{"compound": "ZrCu₅ on top of boron phosphide (001)", "method": "ML-r2SCAN meta-GGA", "interface energy [J/m²]": 0.87}
{"compound": "LaIr₂ on top of germanium(110)", "method": "ML-r2SCAN meta-GGA", "interface energy [J/m²]": 0.11}
{"compound": "YIr on top of F-terminated diamond(001)", "method": "ML-r2SCAN meta-GGA", "interface energy [J/m²]": -3.01}
{"compound": "ZrGa₂ on top of β-Ga₂O₃(010)", "method": "ML-r2SCAN meta-GGA", "interface energy [J/m²]": 0.49}
{"compound": "La5Si3 on CdSe(0001)", "method": "ML-r2SCAN meta-GGA", "interface energy [J/m²]": -2.15}
{"compound": "Au₂Ga on top of aluminum nitride (101̄0)", "method": "ML-r2SCAN meta-GGA", "interface energy [J/m²]": 1.38}
{"compound": "MgPd on top of silicon(001), with interfacial Ir", "method": "ML-r2SCAN meta-GGA", "interface energy [J/m²]": 0.41}
{"compound": "ScIn3 on c-BN(001)", "method": "ML-r2SCAN meta-GGA", "interface energy [J/m²]": 3.24}
{"compound": "ErGa3 on Si(001)", "method": "ML-r2SCAN meta-GGA", "interface energy [J/m²]": 0.72}
{"compound": "IrSn₂ on top of AlGaN₂(0001)", "method": "ML-r2SCAN meta-GGA", "interface energy [J/m²]": 1.76}
{"compound": "Hf₂Ni on top of InAlAs₂(001)", "method": "ML-r2SCAN meta-GGA", "interface energy [J/m²]": 0.04}
{"compound": "NbC on GaAs(001)", "method": "ML-r2SCAN meta-GGA", "interface energy [J/m²]": 0.84}